Machine-learning estimates for known or invented materials (not calculations).

Cu4Te5S (Pmmn) by ML-r2SCAN → bulk resistivity at room temperature 86 uOhm cm
Pt5LiAs (P4/mmm) by ML-PBEsol + spin-orbit coupling → bulk resistivity at room temperature 23.0 uOhm cm
Ti4Sb2N (I4/mmm) by ML-PBEsol → bulk resistivity at room temperature 90 uOhm cm
Y3HfTa11B12C6 (P31m) by ML-r2SCAN → bulk resistivity at room temperature 25.0 uOhm cm
SiCo2 (I4/mmm) by ML-r2SCAN → bulk resistivity at room temperature 11.7 uOhm cm
Hf5IrSb3 (P6_3/mcm) by ML-PBEsol + spin-orbit coupling → bulk resistivity at room temperature 96 uOhm cm
HfSc2O (Cmmm) by ML-PBEsol + spin-orbit coupling → bulk resistivity at room temperature 43.2 uOhm cm
RhRuB (Pnma) by ML-r2SCAN → bulk resistivity at room temperature 42.9 uOhm cm
Hf4MgO4 (C2/m) by ML-r2SCAN → bulk resistivity at room temperature 64 uOhm cm
NaRhBi (Pnma) by ML-PBEsol + spin-orbit coupling → bulk resistivity at room temperature 49 uOhm cm
Y8Ta3Ru3Rh2 (P4_2/ncm) by ML-r2SCAN → bulk resistivity at room temperature 46.4 uOhm cm
Fe9Cu7 (Pm-3m) by ML-PBEsol → bulk resistivity at room temperature 5.4 uOhm cm
Y2Co7Cu2Rh (Fmm2) by ML-r2SCAN → bulk resistivity at room temperature 30.1 uOhm cm
YNb2FeSi3Ir (I4mm) by ML-PBEsol → bulk resistivity at room temperature 65 uOhm cm
Li4Mn4CN2S (Pnc2) by ML-r2SCAN → bulk resistivity at room temperature 62 uOhm cm
NdRuGe3 (I4mm) by ML-PBEsol + spin-orbit coupling → bulk resistivity at room temperature 28.2 uOhm cm